Cd3SnS4 in P-43m
functional: ML-r2SCAN
stiffness coefficient c44: 12.3 GPa

Ba6Mg4Zn6GaSi2 in Cm
functional: ML-r2SCAN
ε_2 at 1.5 eV excluding the intraband (Drude) term: 20.7

TlNiVBr6 in C2
functional: ML-r2SCAN+rVV10 shifted to the HSE06 gap
birefringence Δn at 589 nm: 0.119

Bi3Cu2Al4 in C2/m
functional: ML-r2SCAN
unscreened plasma energy of the conduction electrons: 4.74 eV